Output of a DFT surrogate for possibly hypothetical materials.

Task: estimate the ML-r2SCAN meta-GGA result for Sr3CaGa6Sn13 [P4/mmm].
Answer: interband ε2 (0.5 eV) 136

Q: What does ML-r2SCAN meta-GGA give for CaRh3Ga2 [P6/mmm]?
A: The interband ε2 (0.5 eV) is 52.